| Compound | Functional | Interface dipole [eV] |
|---|---|---|
| P2_1/c TlAsS2(001) on a P-4m2 AlInP2(100) [zincblende (110)] substrate | ML-r2SCAN+rVV10 | -0.81 |
| P6_3mc CdSe(10-10) on a Fm-3m CdO(100) substrate | ML-r2SCAN+rVV10 | 1.12 |
| Pa-3 PtP2(110) on a Pnma Sr3SiO(100) substrate | ML-r2SCAN+rVV10 | 2.98 |
| I-42m Ag2BaGeS4(001) on a R-3c GaF3(01-12) substrate | ML-r2SCAN+rVV10 | -1.74 |
| P2_1/m HfTe3(001) on a R-3c GaF3(0001) substrate | ML-r2SCAN+rVV10 | -1.38 |
| I-42d ZnGeAs2(110) on P4mm BaTiO3(100), fit 3 | ML-r2SCAN+rVV10 | 0.32 |
| Pnma TaVO5(100) on a Cmcm SnSe(010) substrate | ML-r2SCAN+rVV10 | 1.44 |
| P63mc GaN(0001)B on I-42d AgAlTe2(101) | ML-r2SCAN+rVV10 | -0.21 |
| P4_2/mnm IrO2(100) on a P-4m2 AlInAs2(001) [zincblende (100)] substrate | ML-r2SCAN+rVV10 | 1.90 |
| Im-3 IrP3(110) on a R-3m Ba3As2O8(01-15) substrate | ML-r2SCAN+rVV10 | 1.17 |
| Fm-3m PbTe(100) on an I-4 Cu2ZnSnS4(001) substrate | ML-r2SCAN+rVV10 | -0.63 |
| Pna2_1 MgSiN2(100) on a P-3m1 CaCd2Sb2(0001) substrate | ML-r2SCAN+rVV10 | -0.11 |
| 4H SiC(11-20) on an I4_1/a SrWO4(001) substrate | ML-r2SCAN+rVV10 | 1.55 |
| P42/ncm AuBr(001) on Fm-3m CaSe(100) | ML-r2SCAN+rVV10 | 0.07 |
| Pm-3m Ba3SnO(110) on Fm-3m PbS(100) | ML-r2SCAN+rVV10 | -1.71 |
| Pm-3m TiTc(110) on a C2/c Y2SiO5(10-1) substrate | ML-r2SCAN+rVV10 | 1.28 |
| Fm-3m Rb2PtCl6(110) on a P4_2/ncm AuBr(001) substrate | ML-r2SCAN+rVV10 | 0.07 |
| I-42d AgAlSe2(101) on a Fm-3m BaS(100) substrate | ML-r2SCAN+rVV10 | 1.88 |
| P6_3/mmc BN(0001) on a Fm-3m PbF2(111) substrate, fit 3 | ML-r2SCAN+rVV10 | -0.08 |
| P2_1/m MoTe2(001) on a C2/m Sc2Si2O7(110) substrate | ML-r2SCAN+rVV10 | -0.22 |
| R-3m KLaO2(10-14) on a P2_1/c La2SiO5(10-1) substrate | ML-r2SCAN+rVV10 | -1.48 |
| P4_2/nmc HfO2(100) on a F-43m NbFeSb(110) substrate | ML-r2SCAN+rVV10 | -1.26 |
| Pn-3m SiC2N4(110) on R-3m B6As(0001) | ML-r2SCAN+rVV10 | -0.13 |
| P4_32_12 ZnP2(001) on a Pbca ZnSb(001) substrate | ML-r2SCAN+rVV10 | -0.10 |
| I4/mmm Sm2O2Te(101) on a R-3m CuCrO2(1-102) substrate | ML-r2SCAN+rVV10 | -1.56 |
| P-3m1 SrZn2As2(10-11) on an I-4 ZnGa2Te4(100) substrate | ML-r2SCAN+rVV10 | -0.57 |
| P4/mmm MnPt(110) on a Pnma BaCu2Se2(100) substrate | ML-r2SCAN+rVV10 | -0.13 |
| I-4 ZnAl2Se4(100) on a F-43m GaN(111)A substrate | ML-r2SCAN+rVV10 | 0.41 |
| R-3m NaScO2(0001) on a Fm-3m CeO2(111) substrate | ML-r2SCAN+rVV10 | -2.47 |
| Fm-3m PbS(100) on a F-43m BeSe(100) substrate | ML-r2SCAN+rVV10 | -1.28 |
| P4/nmm TaMoN(001) on a F-43m SiC(110) substrate, fit 2 | ML-r2SCAN+rVV10 | -2.49 |
| P4/mmm MnPt(001) on a Pnma Sr2Sn(100) substrate | ML-r2SCAN+rVV10 | 2.90 |